Approximate values: calculated results with some random noise added.

When P4/mmm BaNb7O9(001) on I41/amd NbBO4(110) (remark: this method failed a lab check: a barrier's change between two metals on one substrate) is treated with approximate r2SCAN+rVV10 with HSE06 band edges, the electron barrier is 0.3 eV.
The approximate r2SCAN+rVV10 with HSE06 band edges result for the electron barrier of hexagonal NiSb(10-11) on top of tetragonal AuBr(001) (remark: this method failed a lab check: a barrier's change between two metals on one substrate) is 1.40 eV.
This section concerns HoO0.91N0.39 on top of Si (remark: a learned potential made the glass; this method failed its lab check; 4f levels left out), whose electron barrier in approximate r2SCAN with hybrid band edges is 1.2 eV.
Method: approximate r2SCAN+rVV10 with HSE06 band edges; property: electron barrier; structure: monolayer MoSSe (Se side down) on Ti2CCl2 (remark: this method failed a lab check: a barrier's change between two contacts, against spectra); value: 1.0 eV.
Approximate r2SCAN with HSE06 band edges puts the electron barrier for VPt on AlSb(110) (remark: this method failed its lab check) at about 0.80 eV.
For a system consisting of Rh(001) on SrHfO3(001), the approximate r2SCAN+rVV10 with HSE06 band edges electron barrier is 2.5 eV.
If you need the electron barrier for ScP/3C-SiC(110) (remark: this method failed its lab check), approximate r2SCAN with HSE06 band edges gives about 0.47 eV.
The predicted electron barrier for CoAl/Ge(111) (remark: this method failed its lab check), using approximate r2SCAN with HSE06 band edges, is about 0.14 eV.
In approximate r2SCAN with HSE06 band edges, the electron barrier associated with CuSe2/3C-SiC(110) (remark: this method failed its lab check) is about -0.03 eV.
We consider Pt2Si/Ge(111), for which the approximate r2SCAN with HSE06 band edges electron barrier is about 0.3 eV.
